Machine-learning estimates, not calculations

ML-r2SCAN+rVV10 predicts that R-3m Sr3V2O8(01-12) on P31c Si3N4(10-10) has a work of separation of 2 J/m². ML-r2SCAN+rVV10 gives R-3m PtCoO2(0001) on F-43m GaAs(110) (remark: this method failed a lab check: work of separation) a work of separation of 3.6 J/m². ML-r2SCAN+rVV10 predicts that Pb(111) bonded to Mo-terminated MoB$_2$(0001) (rhombohedral MoB$_2$ structure) (remark: this method has passed no lab check, and failed one on pairs that react) has a work of separation of 2.5 J/m². ML-r2SCAN+rVV10 predicts that a monoclinic Nb$_6$C$_5$(11-1)/tetragonal Co$_2$B(211) stack has a work of separation of 3.4 J/m². ML-r2SCAN+rVV10 gives a fcc Pb(100)/tetragonal ZrS(001) stack a work of separation of 0.8 J/m². ML-r2SCAN+rVV10 gives a hexagonal MoC(10-10)/orthorhombic PtGeSe(010) stack (remark: this method failed a lab check: work of separation) a work of separation of 1.4 J/m². ML-r2SCAN+rVV10 gives Pd(111) bonded to Si-terminated Ti$_3$SiC$_2$(0001) (312 MAX structure) (remark: this method has passed no lab check, and failed one on pairs that react) a work of separation of 4.7 J/m². ML-r2SCAN+rVV10 predicts that a tetragonal ScVO$_4$(101)/monoclinic MgV$_2$O$_6$(001) stack has a work of separation of 1 J/m². ML-r2SCAN+rVV10 gives R32 Ni3Se2(10-11) on Fm-3m YP(100) a work of separation of 1.4 J/m². ML-r2SCAN+rVV10 gives a hexagonal NbAu$_2$(11-20)/tetragonal BaTiO$_3$(100) stack (remark: this method failed a lab check: work of separation) a work of separation of 2 J/m². ML-r2SCAN+rVV10 gives Pnma LaYO3(110) on P63/mmc InSe(0001) a work of separation of 0.3 J/m². ML-r2SCAN+rVV10 gives I41/amd WB(112) on Fm-3m LiI(100) (remark: this method failed a lab check: work of separation) a work of separation of 0.7 J/m².